Please note that all values here are machine-learned estimates of the indicated method's results, not actual calculations or measurements. Some random noise has been added.

Method: ML-estimated HSE06 hybrid DFT; property: complex binding energy (neutral defects, energy released on pairing); structure: bismuth incorporated on the oxygen sublattice neighboring carbon incorporated on the oxygen sublattice in alpha-quartz SiO2; value: about 2.5 eV.
The relaxed separation work (lower of the values for leaving the impurity on the film or on the substrate) that ML-estimated r2SCAN meta-GGA assigns to an interface holding 0.92 ML of F between W(110) and HfC(001) (remark: not checked against measurements) is 0.91 J/m^2.
Turning to the C_Si substitutional defect at the buried interface of LaSi-covered SiGe(001) (remark: an idealized interface), the ML-estimated r2SCAN meta-GGA dopant segregation energy (positive if the dopant prefers the semiconductor interior to every interface site) amounts to -0.8 eV.
ML-estimated HSE06 hybrid DFT puts the complex binding energy (positive means attraction) for neutral defects for the tantalum interstitial complexed with a bromine-for-oxygen substitution in hafnium oxide (Pca2_1) at -0.4 eV.
ML-estimated HSE06 hybrid DFT predicts the interstitial trapping energy (energy before capture minus energy after, neutral charge states throughout) for Cl at an interstitial site held at the dopant-decorated vacancy Te2V in diamond-cubic germanium (Fd-3m) to be 2.4 eV.
With the ML-estimated HSE06 hybrid DFT functional, the binding energy of the complex for neutral defects (isolated defects minus complex) for v_Al–O_As in zinc-blende AlAs (F4̄3m) works out to 3.0 eV.
